Estimates, from a fitted model

Table. ML-estimated point of fusion [K].
EuCdAg = 920
PtI₂ = 800
Ni₉Y₂Mg₃O₂₂ = 1500
Nb₅B₂ = 2500
BrO = 270
MnPtO3 = 1600
PdGeF₆ = 770
MnDy = 1400
InCd₃AlH₁₂ = 410
In₁₀ZrLa₆ = 1500
TiNa₂Br₆ = 670
AsBr₃O = 330
orthorhombic CdNa₂GeS₄ [Pmn2₁, #31] = 1100
CsTeI₅ = 650
Ag₆Hg₅ = 630
Te₄Pt = 1100
TlBr₃ = 430